{"compound": "AgCs₂Cl₃", "space_group": "Pnma", "method": "ML-r²SCAN+rVV10", "formation enthalpy [eV per atom]": -1.8}